Surrogate-model predictions

the DyH<sub>2</sub>(111) (Fm-3m)/BP(111)A (F-43m) interface was studied in ML-estimated r2SCAN+rVV10 (remark: this method failed a lab check: work of separation), where its work of separation equals 2.4 J m-2.
Within ML-estimated r2SCAN+rVV10, the Mg(0001) (P6<sub>3</sub>/mmc)/Ta<sub>2</sub>N(11-2-1) (P-31m) interface is found to have a work of separation of 2.5 J m-2.